Throughout this document, values are a machine-learned model's estimates of what the named functional would produce, not calculations or measurements. Some random noise has been added.

When Mo(110)/LaOCl(001) (matlockite structure) with an amount of O equivalent to 0.92 ML between film and substrate (remark: this method failed a lab check: a work of adhesion's change between two substrates) is treated with ML-predicted r2SCAN+rVV10, the work of separation after relaxation is 0.59 J/m².
ML-predicted r2SCAN | Au(111) deposited over 2/3 ML of S on Si-ended La2SiO5(010) (X1 oxyorthosilicate structure) (remark: not checked against measurements) | separation energy per unit area (after relaxation, impurity kept on the side that minimizes the energy) | about 0.05 J/m²
Within ML-predicted r2SCAN, the separation energy per unit area (after relaxation, impurity kept on the side that minimizes the energy) for Mo(110) on LaScO3(001) (orthorhombic perovskite structure) with 8.6 N atoms per square nanometre where the two meet (remark: not checked against measurements) comes to 1.11 J/m2.
What does ML-predicted r2SCAN+rVV10 give for the relaxed work of adhesion of Au(001) bonded to C-ended WC(0001) (tungsten carbide structure) with 11.4 C atoms per square nanometre in between (remark: this method has passed no lab check, and failed one on pairs that react)? 0.6 J/m2.
Question: For FeSi-type CoSi(001) coated with Hf(0001), with 12.5 atoms of O per square nanometre at the boundary (remark: not checked against measurements), what is the work of adhesion (energy per area to part the interface into relaxed surfaces, leaving the impurity where the energy is lower) in ML-predicted r2SCAN? Answer: 1.70 J/m2.
For the interfacial work of separation (both surfaces relaxed, impurity retained by the one that binds it more strongly) for W(110) bonded to TaN-ended Ta2N(10-11) (ε-Fe2N structure) with 9.2 atoms of Si per square nanometre in between (remark: not checked against measurements), the ML-predicted r2SCAN value is 2.84 J/m².
Estimated separation energy per unit area (after relaxation, impurity kept on the side that minimizes the energy) for W(110) on B-ended Mo2B(001) (CuAl2 structure) with C at 11.4 atoms per nm² between them (remark: this method has passed no lab check, and failed one on pairs that react) (ML-predicted r2SCAN+rVV10): 3.73 J/m².
For the interface between Ag(111) and ε-TaN-type TaN(10-11) containing an amount of B equivalent to 1.05 ML (remark: not checked against measurements), the relaxed interfacial work of separation expected from ML-predicted r2SCAN is 0.82 J/m2.
The ML-predicted r2SCAN number for the relaxed separation energy per unit area of W(110) deposited over 4.4 atoms/nm² of H on TaN-ended TaN(10-11) (tungsten carbide structure) (remark: not checked against measurements) is about 3.2 J/m².
